Machine-learning estimates, not calculations

{"compound": "monoclinic HfO₂", "system": "Sn_Hf-Be_Hf", "method": "ML-predicted HSE06", "remark": "shallow levels aren't counted", "(−2/−4) defect level above the top of the valence band [eV]": 4.74}
{"compound": "zinc-blende SiC", "system": "F_C-Be_Si", "method": "estimated HSE06", "pair binding energy for neutral defects (> 0 is attractive) [eV]": 5.08}
{"compound": "monoclinic ZrO₂", "space_group": "P2₁/c", "system": "Mnᵢ-Mg_Zr", "method": "surrogate HSE06", "remark": "shallow levels aren't counted", "(−2/−3) defect level above the top of the valence band [eV]": 5.09}
{"compound": "θ-Al2O3", "space_group": "C2/m", "system": "vacancy of Al next to interstitial K", "method": "ML-predicted HSE06", "remark": "shallow levels aren't counted", "(0/−1) defect level above the top of the valence band [eV]": 1.35}